Values estimated by a neural network for known or invented materials (not first-principles results)

[ML-DFT (r2SCAN)] amorphous SiO2/HfO2 with a mixed-oxide dipole layer (50% B, 50% La) (remark: a learned potential made the glass; this method failed a lab check; the HfO2 is largely crystalline): threshold voltage shift ΔVth = -0.466 V
[ML-DFT (r2SCAN)] amorphous SiO2/HfO2 with a mixed-oxide dipole layer (75% Sc, 25% Mo) (remark: a learned potential made the glass; this method failed a lab check; the HfO2 is largely crystalline): threshold voltage shift ΔVth = -0.146 V
[ML-DFT (r2SCAN)] amorphous SiO2/HfO2 with a mixed-oxide dipole layer (75% Ga, 25% Sm) (remark: a learned potential made the glass; this method failed a lab check; the HfO2 is largely crystalline): threshold voltage shift ΔVth = -0.084 V
[ML-DFT (r2SCAN)] amorphous SiO2/HfO2 with a mixed-oxide dipole layer (75% Y, 25% Li) (remark: a learned potential made the glass; this method failed a lab check; the HfO2 is largely crystalline): threshold voltage shift ΔVth = -0.562 V
[ML-DFT (r2SCAN)] amorphous SiO2/HfO2 with a mixed-oxide dipole layer (75% V, 25% Ga) (remark: a learned potential made the glass; this method failed a lab check; the HfO2 is largely crystalline): threshold voltage shift ΔVth = -0.105 V
[ML-DFT (r2SCAN)] amorphous SiO2/HfO2 with a mixed-oxide dipole layer (75% Th, 25% Ga) (remark: a learned potential made the glass; this method failed a lab check; the HfO2 is largely crystalline): threshold voltage shift ΔVth = -0.291 V
[ML-DFT (r2SCAN)] amorphous SiO2/HfO2 with a mixed-oxide dipole layer (50% Be, 50% Ge) (remark: a learned potential made the glass; this method failed a lab check; the HfO2 is largely crystalline): threshold voltage shift ΔVth = 0.089 V
[ML-DFT (r2SCAN)] amorphous SiO2/HfO2 with a mixed-oxide dipole layer (75% Cs, 25% Ti) (remark: a learned potential made the glass; this method failed a lab check; the HfO2 is largely crystalline): threshold voltage shift ΔVth = -1.722 V